Machine-learning estimates, not calculations

Compound  Functional  Remark  Work per unit area to separate the interface into two free surfaces [J/m^2]
CaAgAs (0001) covered by hexagonal C (0001)  ML-r2SCAN+rVV10  this method failed a lab check: work of separation  0.32